Machine-learning estimates, not calculations

Within ML-estimated r²SCAN, Nb migration by the interstitial mechanism in La2O3 [P-3m1] (hexagonal, charge +2) is found to have a migration barrier of 1.74 eV. Within ML-predicted HSE, interstitial platinum (Pt_i) diffusion in β-gallium oxide (+4 charge state) is found to have a migration barrier of 1.77 eV. Within ML-HSE, migration of the Ti_C–V_C pair in 4H-silicon carbide (neutral) is found to have a migration barrier of 5.49 eV. Within ML-predicted r²SCAN, interstitial niobium (Nb_i) diffusion in zinc blende gallium arsenide (+3 charge state) is found to have a migration barrier of 1.53 eV. Within ML-estimated HSE, interstitial manganese (Mn_i) diffusion in polar orthorhombic hafnium oxide (+2 charge state) is found to have a migration barrier of 2.87 eV. Within estimated r²SCAN, interstitial zirconium (Zr_i) diffusion in bixbyite scandium oxide (+2 charge state) is found to have a migration barrier of 1.99 eV. C migration by the interstitial mechanism in Si3N4 [P63/m] (β-phase, charge 0) was studied in ML-predicted r²SCAN, where its migration barrier equals 1.11 eV. Interstitial tungsten (W_i) diffusion in zinc blende ZnTe (+1 charge state) was studied in ML-estimated HSE, where its migration barrier equals 1.2 eV. Interstitial gold (Au_i) diffusion in rhombohedral lithium tantalate (-1 charge state) was studied in ML-r²SCAN, where its migration barrier equals 1.17 eV. Zr migration by the interstitial mechanism in ZnSe [F-43m] (zinc-blende, charge +1) was studied in surrogate r²SCAN, where its migration barrier equals 1.48 eV. Migration of the Zr_Ga–V_Ga pair in zinc blende gallium antimonide (-2 charge state) was studied in estimated r²SCAN, where its migration barrier equals 1.9 eV. Within ML-predicted r²SCAN, B migration by the interstitial mechanism in CdTe [F-43m] (zinc-blende, charge -1) is found to have a migration barrier of 0.75 eV.